Surrogate-model predictions

hexagonal nickel antimonide (10-11) grown on titanium disilicide (111) (Fddd); ML-estimated r2SCAN+rVV10; interface separation energy: 2.6 J/m²
Pm-3m PaIr3(100) on Pa-3 RuTe2(100); ML-estimated r2SCAN+rVV10 (remark: this method failed a lab check: work of separation); interface separation energy: 2.45 J/m²
cubic zirconium carbide (100) grown on orthorhombic barium bromide (100); ML-estimated r2SCAN+rVV10 (remark: this method failed a lab check: work of separation); interface separation energy: 0.42 J/m²
α-Ta(111) grown on trigonal CaO2H2(0001); ML-estimated r2SCAN+rVV10 (remark: this method failed a lab check: work of separation); interface separation energy: 1.03 J/m²
monoclinic tantalum ditelluride (20-1) grown on cubic cesium tellurium bromide (111); ML-estimated r2SCAN+rVV10 (remark: this method failed a lab check: work of separation); interface separation energy: 0.24 J/m²
P63/mmc Hf(0001) on P6/mmm YCu5(11-21); ML-estimated r2SCAN+rVV10; interface separation energy: 3.54 J/m²
cubic niobium-tin(111) grown on MAX-phase V2GaC(0001); ML-estimated r2SCAN+rVV10; interface separation energy: 4.39 J/m²
C40 niobium digermanide (10-11) grown on tetragonal iron platinum (100); ML-estimated r2SCAN+rVV10; interface separation energy: 3.78 J/m²